Estimates for ideal, clean interfaces

Compound & Theory & Remark & Work of separation [J/m²] \\
\hline
Pnnm NiSb2(101) on Fm-3m BaO(100) & estimated r2SCAN+rVV10 & this method failed a lab check: work of separation & 0.52 \\